Within ML-DFT-r2SCAN, a crystalline IrY gate electrode on amorphous Al2O3, with 4.5 interfacial O atoms per nm² (remark: a learned potential made the glass; this method failed a lab check) is found to have an effective gate work function φ_m,eff of 3.53 eV.

Within ML-DFT-r2SCAN, a GaPb gate electrode on amorphous HfO2, with 2 interfacial O atoms per nm² (remark: a learned potential made the glass; this method failed a lab check) is found to have an effective gate work function φ_m,eff of 4.43 eV.

a crystalline Nb3HfC4 gate electrode on amorphous Al2O3, with 4.5 interfacial O atoms per nm² was studied in ML-DFT-r2SCAN (remark: a learned potential made the glass; this method failed a lab check), where its effective gate work function φ_m,eff equals 4.06 eV.

Within ML-DFT-r2SCAN, an Os3Ti gate electrode on amorphous HfO2, with 4.5 interfacial O atoms per nm² (remark: a learned potential made the glass; this method failed a lab check) is found to have an effective gate work function φ_m,eff of 4.51 eV.